{"compound": "Bi4Hf3Pd4", "space_group": "P-43m, No. 215", "system": "Bi vacancy (V_Bi)", "method": "ML-r²SCAN with HSE06 band edges", "remark": "further charges may be stable", "ε(1-/0) − Ev [eV]": 0.36}
{"compound": "Y14Mg4Mn11CO45", "space_group": "Immm", "system": "N on O's site", "method": "ML-r²SCAN with HSE06 band edges", "remark": "further charges may be stable", "ε(1-/0) − Ev [eV]": 1.33}